ML-r²SCAN gives tetragonal Ga₂CS (space group I-42d, #122) an average lattice thermal conductivity κL at 300 K without isotope scattering (Boltzmann transport equation, r2SCAN) of 30.2 W/m-K. ML-HSE predicts that triclinic K₂ZnPS₄H (space group P-1, #2) has a high-frequency relative permittivity of 3.50.